Surrogate-model predictions for materials that may not exist (not simulated directly):

[ML-r²SCAN+rVV10 with HSE06 band edges] TbPO4(110)/BP(100) stack (remark: 4f levels left out): valence offset (film less substrate) = -4.2 eV
[ML-r²SCAN+rVV10 with HSE06 band edges] cubic BN(110)/BaGeF6(01-12) stack: valence offset (film less substrate) = 3.9 eV
[ML-r²SCAN+rVV10 with HSE06 band edges] In2O3(110)/ZnF2(100) stack: valence offset (film less substrate) = 1.6 eV
[ML-r²SCAN+rVV10 with HSE06 band edges] CuRhO2(10-14)/LaOBr(001) stack, fit 2: valence offset (film less substrate) = 2.0 eV
[ML-r²SCAN+rVV10 with HSE06 band edges] P4/nmm LaCuOSe(102) on F-43m InP(111)B: valence offset (film less substrate) = 0.1 eV
[ML-r²SCAN+rVV10 with HSE06 band edges] Fm-3m Na2O(110) on C2/m Y2Si2O7(010), fit 2: valence offset (film less substrate) = 1.1 eV
[ML-r²SCAN+rVV10 with HSE06 band edges] tetragonal GeO2(110)/La2O2Se(0001) stack: valence offset (film less substrate) = -2.9 eV
[ML-r²SCAN+rVV10 with HSE06 band edges] Sr2Ta2O7(010)/SrGd2O4(001) stack (remark: 4f levels left out): valence offset (film less substrate) = -1.5 eV
[ML-r²SCAN+rVV10 with HSE06 band edges] YCuO2(11-22)/BaTiF6(10-10) stack: valence offset (film less substrate) = 5.1 eV
[ML-r²SCAN+rVV10 with HSE06 band edges] P63/mmc MoSe2(0001) on I4mm Pb2ZrTiO6(110) [perovskite (100)]: valence offset (film less substrate) = 0.4 eV
[ML-r²SCAN+rVV10 with HSE06 band edges] Pr2O2Se(0001)/Si(110) stack, fit 2 (remark: 4f levels left out): valence offset (film less substrate) = -1.3 eV
[ML-r²SCAN+rVV10 with HSE06 band edges] SrS(100)/NiFe2O4(100) [spinel (110)] stack: valence offset (film less substrate) = 0.3 eV
[ML-r²SCAN+rVV10 with HSE06 band edges] BaTe2(101)/Ba3As14(010) stack: valence offset (film less substrate) = 0.6 eV
[ML-r²SCAN+rVV10 with HSE06 band edges] cubic CdSe(110)/SrF2(111) stack, fit 2: valence offset (film less substrate) = 4.0 eV
[ML-r²SCAN+rVV10 with HSE06 band edges] MoO3(100)/MgAs4(101) stack: valence offset (film less substrate) = -2.6 eV
[ML-r²SCAN+rVV10 with HSE06 band edges] AgInTe2(001)/SrO2(001) stack: valence offset (film less substrate) = 0.9 eV